Estimates for ideal, clean interfaces

P63/mmc V2AlC(0001) on R-3m Bi2Te2S(0001)
functional: surrogate r2SCAN+rVV10
remark: this method failed a lab check: work of separation
interface separation energy: 1.73 J m-2

R-3m PtCoO2(0001) on P4/mbm Nb3Si2(110)
functional: surrogate r2SCAN+rVV10
interface separation energy: 6.71 J m-2

fcc Cu (110) on a fcc Ag (100) substrate
functional: surrogate r2SCAN+rVV10
interface separation energy: 2.58 J m-2

rhombohedral LaAlO3 (01-12) on a scheelite-type CaZnF4 (001) substrate
functional: surrogate r2SCAN+rVV10
interface separation energy: 1.79 J m-2

Fd-3m LaRu2(100) on Fm-3m ScS(100)
functional: surrogate r2SCAN+rVV10
interface separation energy: 1.88 J m-2

R-3m PdCoO2(01-12) on P63/mmc Ru2B3(10-10)
functional: surrogate r2SCAN+rVV10
interface separation energy: 3.17 J m-2

rhombohedral Ti2O3 (11-20) on a wurtzite-derived Mg2PN3 (100) substrate
functional: surrogate r2SCAN+rVV10
remark: this method failed a lab check: work of separation
interface separation energy: 1.2 J m-2

P63/mmc Mo2GaC(0001) on I4/mcm Cr5B3(112)
functional: surrogate r2SCAN+rVV10
interface separation energy: 5.6 J m-2

orthorhombic PtSi (101) on a rhombohedral UO2F2 (0001) substrate
functional: surrogate r2SCAN+rVV10
remark: this method failed a lab check: work of separation
interface separation energy: 0.55 J m-2

monoclinic Nb2O5 (100) on a tetragonal Sr4P2O (101) substrate
functional: surrogate r2SCAN+rVV10
interface separation energy: 1.49 J m-2

α-Ga (001) on a C15 LuIr2 (111) substrate
functional: surrogate r2SCAN+rVV10
interface separation energy: 3.5 J m-2

rhombohedral Ti5Al2C3 (0001) on a cubic LaCd (110) substrate
functional: surrogate r2SCAN+rVV10
interface separation energy: 2.63 J m-2